compound; theory; remark; work of separation (WoS) [J/m²]
La4Ti3O12 (0001)/SnF3 (100) junction; ML-r2SCAN+rVV10; this method failed a lab check; 0.99